Output of a DFT surrogate for known or invented materials:

Within ML-r2SCAN+rVV10, the K-terminated cubic perovskite-type KMgF3(001)/W(110) interface (remark: this method failed a lab check) is found to have a work of separation W_sep of 0.3 J m⁻².

a BAs(111)B (F-43m)/CuGaS2(110) (I-42d) junction was studied in ML-r2SCAN+rVV10 with HSE06 band edges, where its E_v(BAs) - E_v(CuGaS2) equals 0.9 eV.

Within ML-r²SCAN, the (0001) surface of Ac2MgPbO6 (R32) is found to have a surface energy of 1.2 J m⁻².

Within an ML model of a dielectric-dependent hybrid+SOC, the PbSnO3/KTa0.25Sb0.75O3 heterojunction on NdScO3(001) (remark: this method failed a lab check) is found to have an E_c(KTa0.25Sb0.75O3) - E_c(PbSnO3) of -1.2 eV.